Estimated by a model fitted to DFT

diamond cubic Si [Fd-3m], Ag on Si's site next to Zn on Si's site / estimated HSE06 / binding energy (positive if they attract) (Ag_Si(+1) + Zn_Si(0) → Ag_Si–Zn_Si(+1)) 1.73 eV
monoclinic HfO2, interstitial Fe next to interstitial Ni / ML-estimated HSE06 / binding energy for Fe_i(+2) + Ni_i(+2) → Fe_i–Ni_i(+4) -0.62 eV